Surrogate-model predictions

formula, functional, remark, work of separation [J/m2]
P63/mmc Co(0001) on P4/nmm LiOH(001), ML-predicted r2SCAN+rVV10, this method failed a lab check: work of separation, 0.28
FeRh(110)/Al4C3(0001), ML-predicted r2SCAN+rVV10, this method failed a lab check: work of separation, 1.98
P63/mmc VP(10-10) on I4/mcm Co2B(211), ML-predicted r2SCAN+rVV10, -, 3.54
I-42d CuAlTe2(110) on I-42m Cu2CdGeTe4(110), ML-predicted r2SCAN+rVV10, -, 0.8
film of Os(0001) on Nb2C(0001), ML-predicted r2SCAN+rVV10, "this method has passed no lab check, and failed one on pairs that react", 6.02
BaZrO3(100)/RuAs2(101), ML-predicted r2SCAN+rVV10, -, 1.43
Co2MnSi(110)/NbTe4(100), ML-predicted r2SCAN+rVV10, -, 1.41
Pt2B(0001)/Bi4Ge3O12(100), ML-predicted r2SCAN+rVV10, this method failed a lab check: work of separation, 1.15
LaSn3(100)/BaTe(100), ML-predicted r2SCAN+rVV10, this method failed a lab check: work of separation, 0.99
Pm-3m VIr3(111) on Fm-3m PtIn2(111), ML-predicted r2SCAN+rVV10, -, 2.65
GdTaO4(001)/rhombohedral MoS2(0001), ML-predicted r2SCAN+rVV10, -, 0.41
V(111)/ScAl3(111), ML-predicted r2SCAN+rVV10, -, 3.34
Fe3Si(110)/Mg2Si(111), ML-predicted r2SCAN+rVV10, this method failed a lab check: work of separation, 1.68
NbP(001)/CuSe2(101), ML-predicted r2SCAN+rVV10, -, 3.4
Pm-3m RuAl(110) on P4/mmm MnIr(110), ML-predicted r2SCAN+rVV10, -, 4.65
Zr9S2(001)/MoP(10-10), ML-predicted r2SCAN+rVV10, -, 3.92